Compound & Space group & System & Theory & Remark & Result \\
\hline
CeNpOTe$_{2}$ & C2/m & - & ML-DFT-HSE06 & - & predicted band gap 0.8 eV \\
rubidium dysprosium selenide RbDySe$_{2}$ & R-3m & neutral Rb vacancy, rubidium chemical potential at its upper limit & ML-r²SCAN+rVV10 & - & formation energy 3.4 eV \\
lead hydroxychloride & Pnma & H vacancy & ML-r²SCAN with HSE06 band edges & further charges may be stable & transition level above valence band (0/-1) 1.0 eV \\
indium copper sulfide In$_{3}$CuS & Cmcm & (1 0 0) surface plane & ML-DFT-r2SCAN & - & work function 4.1 eV \\